We used a machine-learned model to estimate what the named method would give for every value below; these are not calculations or measurements. Some random noise has been added.

For Be at the Ge position neighboring a N interstitial in zincblende SiGe (F-43m, no. 216, ordered alloy), the association energy (energy released on pairing) for neutral pair from neutral constituents expected from ML-predicted HSE06 is about 2.1 eV.
Our ML-predicted r2SCAN+rVV10 estimate of the interfacial work of separation for the Cd (0001)-on-B-ended AlB₂ (0001) (aluminium diboride type) interface carrying 9.2e14 atoms/cm² of O (remark: this method has passed no lab check, and failed one on pairs that react) is about 0.7 J/m2.
In this work, the pair binding energy (isolated defects minus complex) for neutral defects for Br on Ge's site next to Cd on Ge's site in zinc-blende SiGe (F-43m, an ordered alloy) at the ML-predicted HSE06 level is 1.6 eV.
If ML-predicted HSE06 is used for the Li-S pair (Li_{i}–S_{i}) in tetragonal SrTiO3, the resulting binding energy (positive if they attract) (between neutral defects) is about 2.44 eV.
Result for the lithium–strontium complex (Li_{Si}–Sr_{Si}) in alpha-quartz silica, ML-predicted HSE06 level, binding energy (positive if they attract) (between neutral defects): 4.9 eV.
In ML-predicted HSE06, the binding energy (positive if they attract) (between neutral defects) associated with the nitrogen–antimony complex (N<sub>i</sub>–Sb<sub>N</sub>) in hexagonal boron nitride is 4.43 eV.
Here the solute segregation energy (energy with the dopant at its preferred interface site less that with it in the semiconductor) for substitutional Se at the CuGa₂/Si (111) interface (remark: an idealized interface) is given by ML-predicted r2SCAN as -2.1 eV.
The defect-pair binding energy (all species neutral, positive for attraction) obtained with ML-predicted HSE06 for 1L-MoS₂ in which a vacancy on the S sublattice has captured a single Al adatom is about 2.5 eV.
Based on ML-predicted HSE06, the pairing energy for neutral defects (isolated defects minus complex) for an Ag–Cd defect pair (Ag_Ge–Cd_Ge) in zincblende Si0.5Ge0.5 (modeled as an ordered alloy) is estimated at 0.6 eV.
The relaxed separation work for an interface holding 5.9e14 C atoms per square centimetre between Cu₃Au (111) and VB (101) (CrB type) (remark: not checked against measurements), according to ML-predicted r2SCAN, is 2.3 J/m2.
The predicted energy of segregation (dopant at the optimal interface site minus dopant in the semiconductor) for a single Sc interstitial in the interfacial region of Ni₃Si (Cu3Au type)/SiGe (001) (remark: an idealized interface), using ML-predicted r2SCAN, is -2.7 eV.
Here the E_bind (neutral defects, positive means attraction) for the Be–Re complex (Be_Ge–Re_Ge) in α-germanium is given by ML-predicted HSE06 as about 0.28 eV.
The ML-predicted HSE06 result for the E_bind (neutral pair from neutral constituents, positive = bound) of the cobalt–carbon complex (Co_i–C_Ce) in ceria (CeO2) is about 4.2 eV.
For the Ni (001)/TiN (001) (rock salt type) stack with Cl impurities at 6.2e14 cm⁻² between the layers (remark: not checked against measurements), we find the ML-predicted r2SCAN impurity-modified work of separation to be about 0.7 J/m2.
Property: dopant segregation energy (positive if the dopant prefers the semiconductor interior to every interface site); system: an extra Au atom between lattice sites at the plane of contact between WGe₂ and Si (111) (remark: an idealized interface); ML-predicted r2SCAN value: -1.7 eV.
In ML-predicted r2SCAN, the interface segregation energy associated with an interface between Ca₅Au₃ (relaxed from COD 1510483) and Ge (111) containing a substitutional In atom (remark: an idealized interface) is -0.9 eV.
Note that the ML-predicted r2SCAN+rVV10 separation energy per unit area (after relaxation, impurity kept on the side that minimizes the energy) for the Al (111)/VB (101) (CrB type) boundary decorated with 4.4e14 atoms/cm² of F (remark: this method has passed no lab check, and failed one on pairs that react) is 2.7 J/m2.
